Learned estimates of DFT results for known or invented materials (not first-principles results).

Compound  Symmetry  Functional  Estimated least direct gap [eV]
AsSSe  P2$_1$/c  ML-HSE06+D3  2.1
CsRbTl2Te2  P-3m1  ML-r2SCAN+rVV10  1.8
AlYTe$_3$  Ama2  ML-r2SCAN  1.4
Fe$_3$CrSb$_2$Nb$_6$O$_{24}$  R3  ML-r2SCAN+U  1.2
SnInCa$_3$SrAs$_5$  C222$_1$  ML-HSE06  0.9
V$_2$BiYO$_8$  I$\bar{4}$  ML-r2SCAN  2.9
TlP$_3$O$_8$  P2$_1$/m  ML-r2SCAN  5.2
C$_{22}$H$_{22}$Br$_2$S$_2$  P$\bar{1}$  ML-r2SCAN+rVV10  2.9
TaInMg$_2$P$_4$  I$\bar{4}$2m  ML-HSE06  2.1
Zn$_4$Tl$_2$PaAs$_2$Br$_2$Cl$_6$  P1  ML-r2SCAN+rVV10  0.9
InBi$_4$Sc$_{11}$S$_{24}$  P$\bar{1}$  ML-HSE06  2.4
C6H4I2Cl6N2S2  C2/c  ML-HSE06  3.0
BaLuAgTe3  Cmcm  ML-r2SCAN+rVV10  1.3
TaTiCrO$_6$  P4$_2$nm  ML-r2SCAN  1.9
Tl2FeCl3F  Immm  ML-HSE06  3.1
full-Heusler BiAuSr$_2$  -  ML-r2SCAN+rVV10  0.7